# Properties predicted by machine learning for real and hypothetical materials

[ML-r²SCAN with HSE06's shift] amorphous Si47Nb39Ti14 oxide (remark: a learned potential made the glass; this method failed a lab check): predicted Tauc band gap = 4.50 eV
[ML-HSE06 hybrid DFT] Bi4As2S9 (space group C2/c), (11-2) surface, from the bulk band edges: E_vac − E_VBM = 5.78 eV
[ML-r2SCAN meta-GGA] Zn2IrTi (space group P2_1/m): bulk modulus K = 158 GPa
[ML-r2SCAN meta-GGA] calcium tin oxide (space group R3): ε(0) = 11.2
[ML-r2SCAN meta-GGA] SbZr gate on a-Al2O3 (remark: a learned potential made the glass): unrelaxed W_sep = 0.89 J m-2
[ML-r²SCAN+rVV10] Ca3As4O12Br2 (space group P-3): shear modulus μ = 29.5 GPa
[ML-r²SCAN+U] AgVTeO6 (space group Cc): heat of formation = -1.45 eV atom⁻¹
[ML-r²SCAN+U] Mo3U2O12 (space group Pbcn): bulk modulus K = 47.1 GPa
[ML-DFT (PBEsol)] Pt3Y (space group Pm-3m), (221) surface: work function φ = 4.26 eV
[ML-r2SCAN meta-GGA] Zn3Hf5 (space group P4/mmm), (211) surface: specific surface energy = 2.02 J m-2
[ML-r²SCAN+rVV10] YSeI (space group Pmmn): electron effective mass m* = 0.93 m0
[ML-r2SCAN meta-GGA] BaO8 (space group I4_1/a), (121) surface, from the bulk band edges: E_vac − E_VBM = 5.68 eV
[ML-r2SCAN meta-GGA] Ir2Si3O3 (space group R-3): shear modulus μ = 86 GPa
[ML-HSE06 hybrid DFT] Sr2CsBr5 (space group R-3), (0001) surface, from the bulk band edges: E_vac − E_VBM = 6.78 eV
[ML-r2SCAN meta-GGA] zinc (space group Pm-3n), Rh at infinite dilution: solution energy referenced to the solute's elemental chemical potential = -1.20 eV
[ML-r2SCAN meta-GGA] NaInS2 (space group R-3m), (10-17) surface, from the bulk band edges: E_vac − E_VBM = 5.71 eV
[ML-r2SCAN meta-GGA] CaFeRhP2 (space group I-4m2), (110) surface: specific surface energy = 1.06 J m-2
[ML-HSE06 hybrid DFT] a-Si0.43Al0.32Mg0.25O1.59 (remark: a learned potential made the glass): predicted Eg (with band tails) = 5.42 eV
[ML-r²SCAN+rVV10 with HSE06 band edges] Fd-3m LiGa(100) on P-3m1 BaMg2P2(10-11) (remark: this method failed a lab check): n-type Schottky barrier = 0.37 eV
[ML-r2SCAN meta-GGA] bismuth orthovanadate (space group Pnna), neutral Bi vacancy defect, under bismuth-rich conditions: E_form = 6.62 eV
[ML-r²SCAN+U] ReNpY3O6F4 (space group P4mm): heat of formation = -3.61 eV atom⁻¹
[ML-HSE06 hybrid DFT] a-Ge33Se58Si9 (remark: a learned potential made the glass): predicted gap without tail states = 2.19 eV
[ML-r²SCAN with HSE06 band edges] diamond (110)/Ti3Pt5 interface (remark: this method failed a lab check): n-type Schottky barrier = 4.26 eV
[ML-r2SCAN meta-GGA] PtMgSr2 (space group Cmcm): heat of formation = -0.56 eV atom⁻¹